Estimates for ideal, clean interfaces

estimated r2SCAN+rVV10 predicts that a film of fcc Pt(111) on cubic RuSi(100) (remark: this method failed a lab check: work of separation) has a work of separation of 4.1 J/m².
estimated r2SCAN+rVV10 predicts that a film of cubic TiC(100) on tetragonal LaOBr(001) (remark: this method failed a lab check: work of separation) has a work of separation of 0.4 J/m².